Properties predicted by machine learning (not calculations)

C1 Ca2 Cd2 N4 in P-1, vacancy on the carbon sublattice, growth conditions giving the lowest defect formation energy by ML-r²SCAN with HSE06 band edges (remark: further charges may be stable) -> defect formation energy of the -1 charge state for EF at the valence band edge 4.29 eV
SrHfSnS5 in C2/m, S vacancy, in the growth that favours it most by ML-r²SCAN+rVV10 with HSE06 band edges (remark: further charges may be stable) -> defect formation energy of the -1 charge state for EF at the valence band edge 3.10 eV
Al4 C1 O4 in Cmc21, hydrogen interstitial defect, growth conditions giving the lowest defect formation energy by ML-r²SCAN with HSE06 band edges (remark: further charges may be stable) -> defect formation energy of the -1 charge state for EF at the valence band edge 6.07 eV
Ag2P3 in C2/m, interstitial H, in the growth that favours it most by ML-r²SCAN with HSE06 band edges (remark: further charges may be stable) -> defect formation energy of the -1 charge state for EF at the valence band edge 2.71 eV